ML-HSE gives C20H30Br2Th (space group Fmm2, #42) an estimated band gap Eg of 4.11 eV. ML-HSE predicts that CsRb3H4 (space group I4/mmm) has an estimated band gap Eg of 3.39 eV. ML-r²SCAN gives the (110) facet of Na7Cd (space group Fm-3m, #225) a surface energy of 0.26 J m-2. ML-r²SCAN gives SrRhH3 (space group Pm-3m, #221) a G-modulus of 54 GPa.